ML estimates (not simulated directly).

Compound; Theory; Interfacial distance [Å]
Pt (001)/BaF2 (110); ML-r²SCAN+rVV10; 2.45
Cu3Au (111)/VC (110); ML-r²SCAN+rVV10; 1.89
Ir (001)/RuB2 (110); ML-r²SCAN+rVV10; 1.68
Pt(001) on RuSi(110) (caesium chloride structure); ML-r²SCAN+rVV10; 1.93
Bi (0001)/HfSi (210); ML-r²SCAN+rVV10; 2.28
K(110) on TiO2(101) (rutile structure); ML-r²SCAN+rVV10; 1.81
Ag (111)/MoC (10−10); ML-r²SCAN+rVV10; 2.06
Re (0001)/LaGaO3 (120); ML-r²SCAN+rVV10; 1.51
NiAl (110)/SnO2 (110); ML-r²SCAN+rVV10; 1.51
NiAl (110)/Ca-terminated CaZrO3 (010); ML-r²SCAN+rVV10; 2.44
Ag (111)/YF3 (111); ML-r²SCAN+rVV10; 2.18
TiN(001) on TiSi2(111) (C49 structure); ML-r²SCAN+rVV10; 1.87
Re (0001)/YTaO4 (010); ML-r²SCAN+rVV10; 2.02
Pt (001)/Mo2C (111); ML-r²SCAN+rVV10; 1.43
Hf (0001)/RuO2 (100); ML-r²SCAN+rVV10; 0.93
TiN(001) on TiSi-ended Ti5Si3(10−11) (Mn5Si3 structure); ML-r²SCAN+rVV10; 1.83
NiAl(110) on Nb2O5(100) (B-type pentoxide structure); ML-r²SCAN+rVV10; 1.79
Pt (111)/Al-terminated AlB2 (0001); ML-r²SCAN+rVV10; 1.91
NiAl (110)/NaF (110); ML-r²SCAN+rVV10; 2.30
Al(111) on LaGaO3(100) (orthorhombic perovskite structure); ML-r²SCAN+rVV10; 1.66
TiAl (101)/AlN (10−10); ML-r²SCAN+rVV10; 2.12
Ni(111) on BaO-ended BaSnO3(001) (cubic perovskite structure); ML-r²SCAN+rVV10; 2.46
Pb(001) on N-ended Ta2N(11−21) (ε-Fe2N structure); ML-r²SCAN+rVV10; 1.95
La (111)/MgF2 (101); ML-r²SCAN+rVV10; 2.31
Pb(001) on YF3(010) (β-YF3 structure); ML-r²SCAN+rVV10; 3.04
Re (0001)/Nb2C (01−11); ML-r²SCAN+rVV10; 2.11
Al (001)/diamond-structured C (110); ML-r²SCAN+rVV10; 1.70
Rh (001)/LiF (001); ML-r²SCAN+rVV10; 2.68
Sb(0001) on IrSi(010) (MnP structure); ML-r²SCAN+rVV10; 2.10
Ag(001) on LiF(110) (rock salt structure); ML-r²SCAN+rVV10; 2.58
NiAl (110)/Mo2C (111); ML-r²SCAN+rVV10; 1.60
Cu3Au(111) on CoSi(001) (FeSi structure); ML-r²SCAN+rVV10; 1.92